Machine-learning estimates, not calculations

Compound & Functional & Remark & Result \\
\hline
hcp Er(101̄0)/grossite CaAl₄O₇(100) interface & estimated r2SCAN+rVV10 & this method failed a lab check: work of separation & interface separation energy 1.82 J m-2 \\
P63/mmc Ho(0001) on P42/nmc HfO2(001) & estimated r2SCAN+rVV10 & this method failed a lab check: work of separation & interface separation energy 2.19 J m-2 \\
fcc Pb(100)/orthorhombic CoB(210) interface & estimated r2SCAN+rVV10 & - & interface separation energy 1.81 J m-2 \\
orthorhombic NbB(001)/orthorhombic LaRh(010) interface & estimated r2SCAN+rVV10 & - & interface separation energy 2.58 J m-2 \\
Fm-3m CaF2(110) on Pnnm FeAs2(010) & estimated r2SCAN+rVV10 & - & interface separation energy 0.29 J m-2 \\
hexagonal NdGa₂(0001)/orthorhombic KAuO₂(001) interface & estimated r2SCAN+rVV10 & this method failed a lab check: work of separation & interface separation energy 0.5 J m-2 \\
Ba(110)/C54-type TiSi₂(001) & estimated r2SCAN+rVV10 & this method has passed no lab check, and failed one on pairs that react & work of interfacial separation per unit area 1.63 J m-2 \\
Rh(001) on YPO4(100) (zircon structure) & estimated r2SCAN+rVV10 & this method failed a lab check: a work of adhesion's change between two substrates & work of interfacial separation per unit area 1 J m-2 \\
Y(0001)/Ni₂Si(100) & estimated r2SCAN+rVV10 & this method has passed no lab check, and failed one on pairs that react & work of interfacial separation per unit area 3.62 J m-2 \\
Fd-3m YRh2(111) on Pm-3m Ca3SnO(110) & estimated r2SCAN+rVV10 & this method failed a lab check: work of separation & interface separation energy 2.42 J m-2 \\
Fm-3m Cu(110) on Fd-3m C(111) & estimated r2SCAN+rVV10 & this method failed a lab check: work of separation & interface separation energy 3.37 J m-2 \\
cubic TaN(100)/orthorhombic CaAg(111) interface & estimated r2SCAN+rVV10 & - & interface separation energy 1.58 J m-2 \\